a Ti3Al(0001) [P63/mmc]/SnNb2O6(100) [C2/c] stack was studied in ML-r2SCAN+rVV10 (remark: this method failed a lab check), where its work of separation equals 2.10 J m⁻².
a TiSe(10-10) [P63/mmc]/Ca2Ge(100) [Pnma] stack, lattice match 3 was studied in ML-r2SCAN+rVV10 (remark: this method failed a lab check), where its work of separation equals 0.79 J m⁻².
P63/mmc InGaO3(0001) on Im-3m W(110) was studied in ML-r2SCAN+rVV10 (remark: this method failed a lab check), where its work of separation equals 2.87 J m⁻².
Within ML-r2SCAN+rVV10, R-3m BaSiF6(10-10) on Pmc21 ScAlN2(010) [wurtzite (10-10)] (remark: this method failed a lab check) is found to have a work of separation of 0.85 J m⁻².
Fm-3m SnF3(110) on R-3m Ba2PCl(10-14) was studied in ML-r2SCAN+rVV10 (remark: this method failed a lab check), where its work of separation equals 0.96 J m⁻².
a NaCl(110) [Fm-3m]/HfGeO4(112) [I41/a] stack was studied in ML-r2SCAN+rVV10 (remark: this method failed a lab check), where its work of separation equals 0.85 J m⁻².
Within ML-r2SCAN+rVV10, a Mo2N(101) [I41/amd]/K3P(10-10) [P63/mmc] stack (remark: this method failed a lab check) is found to have a work of separation of 1.56 J m⁻².
Within ML-r2SCAN+rVV10, Pm-3m FeCo(110) on Pca21 PtGeSe(100), fit 2 (remark: this method failed a lab check) is found to have a work of separation of 2.69 J m⁻².
a RuAl2(111) [Fddd]/Cu3Al(100) [Pmmn] stack was studied in ML-r2SCAN+rVV10 (remark: this method failed a lab check), where its work of separation equals 2.76 J m⁻².
Within ML-r2SCAN+rVV10, a LaCuOS(102) [P4/nmm]/Li(110) [Im-3m] stack (remark: this method failed a lab check) is found to have a work of separation of 1.31 J m⁻².
P63/mmc Os(10-10) on Pm-3m KTaO3(110) was studied in ML-r2SCAN+rVV10 (remark: this method failed a lab check), where its work of separation equals 1.45 J m⁻².
Within ML-r2SCAN+rVV10, a ZrW2(110) [Fd-3m]/MgO(100) [Fm-3m] stack (remark: this method failed a lab check) is found to have a work of separation of 1.39 J m⁻².
Within ML-r2SCAN+rVV10, a LaSF(001) [P4/nmm]/CoPt(101) [P4/mmm] stack (remark: this method failed a lab check) is found to have a work of separation of 1.74 J m⁻².
Within ML-r2SCAN+rVV10, a PtP2(110) [Pa-3]/BaNb7O9(001) [P4/mmm] stack (remark: this method failed a lab check) is found to have a work of separation of 1.25 J m⁻².
Within ML-r2SCAN+rVV10, a NiAs(10-11) [P63/mmc]/K2Te(111) [Fm-3m] stack (remark: this method failed a lab check) is found to have a work of separation of 0.75 J m⁻².
Within ML-r2SCAN+rVV10, Im-3m Fe(100) on I-42d AgGaS2(101) (remark: this method failed a lab check) is found to have a work of separation of 2.02 J m⁻².
Within ML-r2SCAN+rVV10, an Y2C(10-14) [R-3m]/TlInSe2(100) [I4/mcm] stack, lattice match 4 (remark: this method failed a lab check) is found to have a work of separation of 1.54 J m⁻².
Within ML-r2SCAN+rVV10, I4/mmm Bi2O2Te(112) on P63/mmc BN(0001) (remark: this method failed a lab check) is found to have a work of separation of 0.32 J m⁻².
Within ML-r2SCAN+rVV10, Fm-3m Yb(110) on P63mc CdS(10-10) (remark: this method failed a lab check) is found to have a work of separation of 1.96 J m⁻².
a La(0001) [P63/mmc]/Ca4P2O(001) [I4/mmm] stack was studied in ML-r2SCAN+rVV10 (remark: this method failed a lab check), where its work of separation equals 1.01 J m⁻².
F-43m NbFeSb(100) on Pm-3m RbMnF3(100) was studied in ML-r2SCAN+rVV10 (remark: this method failed a lab check), where its work of separation equals 1.31 J m⁻².
Fm-3m LaS(100) on Pbca PdS2(001) was studied in ML-r2SCAN+rVV10 (remark: this method failed a lab check), where its work of separation equals 1.38 J m⁻².
a TlBr(100) [Pm-3m]/AgAlSe2(110) [I-42d] stack was studied in ML-r2SCAN+rVV10 (remark: this method failed a lab check), where its work of separation equals 0.27 J m⁻².
a RuAl(111) [Pm-3m]/6H SiC(10-10) stack was studied in ML-r2SCAN+rVV10 (remark: this method failed a lab check), where its work of separation equals 4.59 J m⁻².
Fm-3m AgCl(110) on Pmc21 AlGaN2(110) [wurtzite (10-10)], fit 3 was studied in ML-r2SCAN+rVV10 (remark: this method failed a lab check), where its work of separation equals 1.39 J m⁻².
Within ML-r2SCAN+rVV10, a SiTe2(10-10) [P-3m1]/Cu2ZnSiTe4(110) [I-42m] stack (remark: this method failed a lab check) is found to have a work of separation of 0.44 J m⁻².
Within ML-r2SCAN+rVV10, a CoSi(100) [P213]/TiIr3(100) [Pm-3m] stack, lattice match 2 (remark: this method failed a lab check) is found to have a work of separation of 4.71 J m⁻².
a MoTe2(0001) [P63/mmc]/InSb(110) [F-43m] stack was studied in ML-r2SCAN+rVV10 (remark: this method failed a lab check), where its work of separation equals 0.23 J m⁻².
Within ML-r2SCAN+rVV10, a SnSe(010) [Cmcm]/SrSe(100) [Fm-3m] stack (remark: this method failed a lab check) is found to have a work of separation of 0.46 J m⁻².
a Fe(100) [Im-3m]/TaN(10-10) [P-6m2] stack was studied in ML-r2SCAN+rVV10 (remark: this method failed a lab check), where its work of separation equals 3.24 J m⁻².
Within ML-r2SCAN+rVV10, P4/nmm BaHCl(001) on P42/nmc ZrO2(001), fit 2 (remark: this method failed a lab check) is found to have a work of separation of 0.47 J m⁻².
Within ML-r2SCAN+rVV10, a LiPd(0001) [P-6m2]/TmAu(111) [Pm-3m] stack (remark: this method failed a lab check) is found to have a work of separation of 3.26 J m⁻².